a-Ge-Hf-Ti-Ta-O (cation ratio Ge:Hf:Ti:Ta = 32:30:24:14)
functional: ML-r2SCAN with HSE06's shift
remark: a learned potential made the glass; this method failed a lab check
predicted Tauc bandgap Eg: 4.5 eV

C2H8NCl (No. 11)
functional: ML-HSE
predicted band-gap energy: 7.2 eV

(001) titanium dichloride surface (No. 70)
functional: ML-r2SCAN+rVV10
surface energy σ: 0.2 J/m²

Sn(100) on AlPO4(10−12) (berlinite structure)
functional: ML-r2SCAN+rVV10 with HSE06 band edges
n-type SBH: 2.7 eV

(010) Si(SeO3)2 surface (No. 29), from the bulk band edges
functional: ML-r²SCAN
valence band maximum below the vacuum level: 9.3 eV

Co8TcS8 (No. 225), (Co_Tc + Tc_Co) defect complex, charge: 0
functional: ML-r²SCAN
formation energy of a pair of neighbouring anti-site defects: 1.7 eV

strontium selenate (No. 60)
functional: ML-PBE0
formation energy: -1.7 eV atom⁻¹

Ag2IrF6 (No. 189), interstitial silver (Ag_i), growth conditions most conducive to defect formation
functional: ML-r2SCAN with HSE06 band edges
remark: further charges may be stable
formation energy (EF = Eg/2): 1.0 eV

Si2Ag3Sb3Se10 (R-3c), at 300 K
functional: ML-r2SCAN+rVV10
monoisotopic lattice thermal conductivity: 0.4 W m⁻¹ K⁻¹

Ba3Ta2Te9 (No. 14)
functional: ML-r2SCAN+rVV10
effective mass of electrons: 1.1 m_0

Mg3TiNi9Ge3O32 (No. 63), boron atom occupying a germanium lattice site (B_Ge), growth conditions most conducive to defect formation
functional: ML-r2SCAN with HSE06 band edges
remark: further charges may be stable
formation energy (EF = Eg/2): 1.8 eV

BaSe(100) (Fm-3m)/Ba2ZnAs2(010) (Ibam) heterointerface, lattice match 2
functional: ML-r2SCAN+rVV10 with HSE06 band edges
valence band offset of the film with respect to the substrate: -1.6 eV

amorphous Si56Sr28B16 oxynitride with 39% N
functional: ML-r2SCAN+rVV10
remark: a learned potential made the glass
density ρ: 3.2 g/cc

crystalline HfLu on amorphous ZrO2
functional: ML-r²SCAN
remark: a learned potential made the glass
work of separation with slabs frozen at the interface geometry: 5.1 J/m²

amorphous Hf17.1Ge14.4Zr3.8La2.7O37.3N24.8
functional: ML-r²SCAN
remark: a learned potential made the glass
DC dielectric constant: 19

K2SrSn2O6 (No. 139)
functional: ML-GGA-PBEsol
formation energy: -1.9 eV atom⁻¹

amorphous SiO2/HfO2 gate stack with 75% P–25% Nb oxide dipole layer
functional: ML-r²SCAN
remark: a learned potential made the glass; this method failed a lab check; the HfO2 is largely crystalline
Vt shift: -0.47 V

Mg2MnHfO6 (No. 146), temp. 300 K
functional: ML-r2SCAN+U
monoisotopic lattice thermal conductivity: 10 W m⁻¹ K⁻¹

IrTi2/3C-SiC(001) stack
functional: ML-r2SCAN with HSE06 band edges
remark: this method failed a lab check
n-type SBH: 0.3 eV

quartz-type GeO2(0001) covered by In(101)
functional: ML-r2SCAN+rVV10
remark: this method failed a lab check
ideal work of separation (W_sep): 0.3 J/m²

amorphous germanium magnesium scandium oxynitride (Ge0.38Mg0.35Sc0.27O1.083N0.288)
functional: ML-r²SCAN
remark: a learned potential made the glass
formation energy E_f: -2.4 eV atom⁻¹

monolayer ZrS3 on IrO2(110)
functional: ML-r2SCAN+rVV10
unrelaxed interfacial cleavage energy: 0.8 J/m²

(001) BaCaSi surface (No. 62), from the bulk band edges
functional: ML-HSE
valence band maximum below the vacuum level: 2.2 eV

InGa3N4(010) (Cm) [wurtzite (11-20)]/XeIF7(112) (I4/m) heterointerface
functional: ML-r2SCAN+rVV10 with HSE06 band edges
valence band offset of the film with respect to the substrate: 2.3 eV

(102) ZnSc2SnP4 surface (No. 121)
functional: an ML model of the study of adsorption in HSE06+D4 (starting from r2SCAN's structures)
adsorption energy E_ads of COOH calculated using HSE06 with the D4 dispersion correction: -1.3 eV

Ba3HfF10 (Cmcm), Fe on Ba's site
functional: ML-HSE
remark: further charges may be stable
transition level ε(+/0) measured from the VBM: 3.9 eV

Sr4MnAs4 (No. 137)
functional: ML-r2SCAN+rVV10
plasma energy ħω_p: 1.2 eV

RhSb/Si(001) stack, with N segregation
functional: ML-r2SCAN with HSE06 band edges
remark: this method failed a lab check
n-type SBH: 0.7 eV

MgNb4VO12 (No. 1)
functional: ML-r2SCAN+U and HSE06
high-frequency dielectric constant: 5.2

HfN/InAlP2(110) stack
functional: ML-r²SCAN
interface energy: 1.3 J/m²

Mg4Nb2O9 (No. 165), aluminum atom occupying a niobium lattice site (Al_Nb), growth conditions most conducive to defect formation
functional: ML-r2SCAN with HSE06 band edges
remark: further charges may be stable
formation energy (EF = Eg/2): 1.0 eV

Ba0.5Sr0.5Hf0.25Ge0.75O3/PbTiO3 on La0.5Y0.5LuO3(001)
functional: an ML model of a dielectric-dependent hybrid + SOC
remark: this method failed a lab check
valence band offset of the first layer with respect to the second layer: -0.9 eV